Q: What does an ML model of a dielectric-dependent hybrid + spin-orbit coupling give for the interface of PbHfO₃ with BaHf₀.₅Sn₀.₅O₃, coherently strained to (001)-oriented PrScO₃ (remark: this method failed a lab check)?
A: The VBO (PbHfO₃ − BaHf₀.₅Sn₀.₅O₃) is 1.34 eV.

Q: What does ML-r2SCAN+rVV10 give for P21 HfZrO4(001) [ferroelectric hafnia (100)] on Fm-3m SrO(100) (remark: this method failed a lab check)?
A: The work of separation is 1.34 J/m^2.

Task: estimate the ML-r2SCAN with HSE06's shift result for amorphous (TeO₂)₀.₅₈(HfO₂)₀.₄₂ (remark: a learned potential made the glass; this method failed a lab check).
Answer: estimated Tauc bandgap Eg 3.81 eV

Task: estimate the ML-r²SCAN result for a (0 1 3)-oriented surface of orthorhombic YCoNi (Imma).
Answer: γ_surf 1.60 J/m^2

Task: estimate the ML-r2SCAN with HSE06 band edges result for the ScIn₃–AlN(0001) interface (remark: this method failed a lab check).
Answer: n-type Schottky barrier height 2.42 eV

Q: What does ML-r2SCAN+rVV10 give for Sr2BiGaSe5 (Cmc21)?
A: The electron band mass is 0.28 mₑ.

Q: What does ML-r2SCAN on a learned potential's paths give for Sb vacancy migration in triclinic SbB₂CO₆ (P-1) (ion charge: 2, path: the easiest)?
A: The migration energy ΔEm is 1.63 eV.

Task: estimate the ML-r²SCAN result for tetragonal Y₆Zr₃NbV₂As₁₂ (I4/mmm).
Answer: estimated band gap Eg 0.00 eV

Q: What does ML-r²SCAN give for Sc3CoAl5 (P-62m)?
A: The B0 is 99 GPa.

Task: estimate the ML-r2SCAN+rVV10 result for LaZn(110) grown on La₂Hf₂O₇(110) (remark: this method failed a lab check).
Answer: work of separation 1.08 J/m^2

Task: estimate the ML-r²SCAN result for rhombohedral Sr₃TeS₆ (R-3).
Answer: modulus of rigidity (G) 13.7 GPa

Task: estimate the ML model of a learned potential result for amorphous Al52Si48 oxynitride with 21% N.
Answer: ρ_mass 2.72 g/cm³

Task: estimate the ML-HSE06 result for tetragonal CaYON (P4/mmm).
Answer: high-frequency relative permittivity 5.33

Q: What does ML-r²SCAN give for amorphous (La₂O₃)₀.₇₂(Ta₂O₅)₀.₂₈ (remark: a learned potential made the glass)?
A: The DC dielectric constant is 23.8.

Q: What does ML-r2SCAN+rVV10 give for amorphous Sn₉Ge₄₀Se₅₁ (at.%) (remark: a learned potential made the glass)?
A: The formation energy per atom (E_form) is -0.17 eV atom⁻¹.

Q: What does ML-r2SCAN+rVV10 with HSE06 band edges give for Co on Cu's site in Cu2WS4 (I-42m) (remark: further charges may be stable)?
A: The E(0/+) - E_VBM is 0.39 eV.